ML-r²SCAN+rVV10 with HSE06 band edges gives InGaAs2 (100) [zincblende (110)] with a Nb (100) overlayer, fit 4 (remark: this method failed a lab check) a ΦBn of 0.12 eV.

ML-r²SCAN+rVV10 with HSE06 band edges predicts that SrBi2O4 (100) with a HfGe2 (010) overlayer (remark: this method failed a lab check) has a ΦBn of 0.38 eV.

ML-r²SCAN+rVV10 with HSE06 band edges predicts that Fm-3m HfN(100) on P3121 GaAsO4(01-12) (remark: this method failed a lab check) has a ΦBn of 0.69 eV.

ML-r²SCAN+rVV10 with HSE06 band edges gives trigonal SiO2 (10-10) with a Ta4N5 (001) overlayer (remark: this method failed a lab check) a ΦBn of 3.24 eV.

ML-r²SCAN+rVV10 with HSE06 band edges gives PtO2 (110) with a Sr (0001) overlayer (remark: this method failed a lab check) a ΦBn of 0.96 eV.

ML-r²SCAN+rVV10 with HSE06 band edges predicts that MgTe (10-10) with a Co2MnSi (110) overlayer (remark: this method failed a lab check) has a ΦBn of 1.57 eV.

ML-r²SCAN+rVV10 with HSE06 band edges gives AgGaTe2 (110) with a TaB2 (10-11) overlayer (remark: this method failed a lab check) a ΦBn of 0.32 eV.

ML-r²SCAN+rVV10 with HSE06 band edges gives SiSe2 (100) with a K (110) overlayer (remark: this method failed a lab check) a ΦBn of 0.23 eV.